Surrogate-model predictions

a NaCl(100) [Fm-3m]/SrZnF4(001) [I4_1/a] stack was studied in ML-predicted r2SCAN+rVV10, where its ideal work of separation (W_sep) equals 0.66 J/m².
Within ML-predicted r2SCAN+rVV10, a CaIr2P2(10-10) [P3_221]/HfGeO4(001) [I4_1/a] stack is found to have an ideal work of separation (W_sep) of 1.46 J/m².
Within ML-predicted r2SCAN+rVV10, a TaO2(110) [P4_2/mnm]/Sr3SiO(010) [Pnma] stack (remark: this method failed a lab check: work of separation) is found to have an ideal work of separation (W_sep) of 2.12 J/m².
Within ML-predicted r2SCAN+rVV10, the K-terminated cubic perovskite-structured KMgF3(001)/Pt(111) interface (remark: this method failed a lab check: a work of adhesion's change between two substrates) is found to have a separation work of 0.38 J/m².
Within ML-predicted r2SCAN+rVV10, a BeS(100) [F-43m]/SnSe(010) [Cmcm] stack is found to have an ideal work of separation (W_sep) of 0.45 J/m².
a NiSb(10-10) [P6_3/mmc]/Sb(0001) [R-3m] stack was studied in ML-predicted r2SCAN+rVV10, where its ideal work of separation (W_sep) equals 0.5 J/m².
a LaCuOS(102) [P4/nmm]/KMgF3(100) [Pm-3m] stack was studied in ML-predicted r2SCAN+rVV10, where its ideal work of separation (W_sep) equals 0.92 J/m².
an YGa2(10-11) [P6/mmm]/Hf(0001) [P6_3/mmc] stack was studied in ML-predicted r2SCAN+rVV10, where its ideal work of separation (W_sep) equals 3.06 J/m².